Surrogate-model predictions

We ran estimated r2SCAN+rVV10 on a cubic CoGa(110)/tetragonal AgLaOS(102) junction (remark: this method failed a lab check: work of separation) and found that its work of interfacial separation is 1.1 J/m^2.
We ran estimated r2SCAN+rVV10 on an orthorhombic NiSi(001)/cubic LaH₂(111) junction and found that its work of interfacial separation is 2.1 J/m^2.
When a cubic LaAlO₃(100)/tetragonal Ag₂ZnSnS₄(001) junction is calculated with estimated r2SCAN+rVV10, the work of interfacial separation is 0.9 J/m^2.
When P6/mmm TaB2(10-12) on P42/mnm MoO2(001) is calculated with estimated r2SCAN+rVV10, the work of interfacial separation is 2.8 J/m^2.
We ran estimated r2SCAN+rVV10 on a cubic Ta(110)/orthorhombic PrScO₃(001) junction (remark: this method failed a lab check: work of separation) and found that its work of interfacial separation is 2.4 J/m^2.
We ran estimated r2SCAN+rVV10 on a tetragonal Ba₄As₂O(110)/trigonal SrMg₂Bi₂(101̄1) junction and found that its work of interfacial separation is 0.8 J/m^2.
When Sb(0001) on AlN(10−10) (wurtzite structure) is calculated with estimated r2SCAN+rVV10 (remark: this method failed its lab check), the work of separation (WoS) is 0.7 J/m^2.
We ran estimated r2SCAN+rVV10 on a tetragonal NbIr(101)/orthorhombic TiSi(110) junction and found that its work of interfacial separation is 4 J/m^2.
We ran estimated r2SCAN+rVV10 on a hexagonal YCu₅(101̄0)/cubic ScSb(100) junction and found that its work of interfacial separation is 1.7 J/m^2.
We ran estimated r2SCAN+rVV10 on a cubic LaS(100)/tetragonal Mo₂N(100) junction and found that its work of interfacial separation is 1.7 J/m^2.
We ran estimated r2SCAN+rVV10 on a monoclinic CuAl(001)/cubic NaBr(110) junction (remark: this method failed a lab check: work of separation) and found that its work of interfacial separation is 0.7 J/m^2.
We ran estimated r2SCAN+rVV10 on Fd-3m Si(100) on I-42d CuInS2(101) and found that its work of interfacial separation is 1.5 J/m^2.
We ran estimated r2SCAN+rVV10 on a cubic BaNbO₃(110)/cubic YB₆(110) junction and found that its work of interfacial separation is 2.7 J/m^2.
We ran estimated r2SCAN+rVV10 on a rhombohedral MoB₂(101̄4)/trigonal MgBe₂N₂(0001) junction (remark: this method failed a lab check: work of separation) and found that its work of interfacial separation is 1.3 J/m^2.
When a tetragonal V₃B₂(201)/SiO₂(100) (I4̄2d) junction is calculated with estimated r2SCAN+rVV10 (remark: this method failed a lab check: work of separation), the work of interfacial separation is 2.6 J/m^2.
We ran estimated r2SCAN+rVV10 on a hexagonal MoP(101̄0)/orthorhombic InOF(011) junction (remark: this method failed a lab check: work of separation) and found that its work of interfacial separation is 0.9 J/m^2.